{"formula": "gallium tungsten nitride (Ga2WN4)", "sg": "Pna2_1, orthorhombic", "case": "point defect Ga_i", "xc": "ML-DD-RSH-CAM", "remark": "further charges may be stable", "ε(0/+) − Ev [eV]": 3.5}
{"formula": "amorphous Ta0.9Sm0.1O2.4 on GaN", "xc": "ML-r2SCAN with hybrid band edges", "remark": "a learned potential made the glass; this method failed a lab check; 4f levels left out", "electron tunneling barrier [eV]": 1.3}
{"formula": "LaSc2Co6 intermetallic", "sg": "P2/m, monoclinic", "xc": "ML-DFT-r2SCAN", "shear modulus [GPa]": 35}
{"formula": "(In,Hg)Ox-inserted amorphous SiO2/HfO2 (inserted cations: 75% In, 25% Hg)", "xc": "ML-DFT-r2SCAN", "remark": "a learned potential made the glass; this method failed a lab check; the HfO2 is largely crystalline", "Vth change [V]": -0.42}
{"formula": "La2NdPbAl2O9", "sg": "P-3c1, trigonal", "case": "neutral point defect V_O, O-rich", "xc": "ML-DFT-r2SCAN", "defect formation enthalpy ΔHf [eV]": 2.3}
{"formula": "MgTa3O(PO4)3", "sg": "C2/c, monoclinic", "xc": "ML-r2SCAN+U", "effective mass of electrons [m0]": 3}
{"formula": "RuAl(110) on top of B-ended aluminium diboride-structured AlB2(0001)", "xc": "ML-r2SCAN+rVV10", "remark": "this method failed a lab check", "ideal work of separation [J/m^2]": 4.2}
{"formula": "ZrS3(001) [P2_1/m]/Si(111) [Fd-3m] heterojunction", "xc": "ML-r2SCAN+rVV10 with HSE06 band edges", "Ev(ZrS3) - Ev(Si) [eV]": -0.8}
{"formula": "junction between InSb and Ga0.75Al0.25Sb grown on InP(001)", "xc": "ML-HSE06+SOC", "remark": "this method failed a lab check", "Ec(Al0.25Ga0.75Sb) - Ec(InSb) [eV]": 0.5}
{"formula": "ZrW3 intermetallic", "sg": "Immm, orthorhombic", "xc": "ML-DFT-r2SCAN", "electrical resistivity at 300 K [micro-ohm cm]": 10}
{"formula": "V(110) on Al2SiO5(101) (andalusite structure)", "xc": "ML-r2SCAN+rVV10 with HSE06 band edges", "n-SBH [eV]": 2.4}
{"formula": "K6In4AgW2 intermetallic", "sg": "I4/mmm, tetragonal", "xc": "ML-DFT-r2SCAN", "electrical resistivity at 300 K [micro-ohm cm]": 65}